# Approximate values from a learned model for real and hypothetical materials

Calculations on SnHg2S4 (Cccm) with ML-r2SCAN meta-GGA yield an electron polaron binding of 19 meV. Calculations on Y₅Pd₂Te (I4/mcm) with ML-r2SCAN meta-GGA yield a width of hyperbolic range of 0.000 eV. Calculations on amorphous Ge₀.₂₄Se₀.₅₁S₀.₂₅ with ML-r2SCAN+rVV10 (remark: a learned potential made the glass) yield a mean coordination of 2.5. Calculations on Ba₃Pd₄Cu₄ (I-43m) with ML-r2SCAN meta-GGA yield a states at Fermi level of 0.116 per eV per atom. With ML-r2SCAN + SOC, we obtain for P₂TeSe₂ (C2/m) a valence spin splitting coefficient α of 0.0000 eV Å. With ML-r2SCAN meta-GGA, we obtain for Ca₂PdZn₃ (P6₃/mmc) an interband ε2 (1.5 eV) of 18.5. Calculations on BaCaMgBi₂ (Cmc2₁) with ML-r2SCAN and r2SCAN+rVV10 yield a highest polar longitudinal frequency of 246 cm-1. Calculations on Ca₄MgAl₆W₃O₂₀ (P1) with ML-r2SCAN shifted to the HSE06 gap + SOC yield an efficiency of an ideal solar cell 0.5 μm thick by direct absorption of 14.9 %. With ML-r2SCAN meta-GGA, we obtain for Ca₂Zn₁₅Al₂ (R-3m) a permittivity at 633 nm (ε2) of 40.5. With ML-r2SCAN meta-GGA, we obtain for CsRbY2S4 (P-6m2) a strongest infrared line's intensity of 1768 km/mol. With ML-r2SCAN+rVV10 shifted to the HSE06 gap, we obtain for KNa₂AgCl₄ (Cmcm) a birefringence at long wavelengths of 0.0192. With ML-r2SCAN+rVV10 and r2SCAN, we obtain for Cs₃TaSe₄ (I-43m) a hole polaron mass of 5.0 m_e.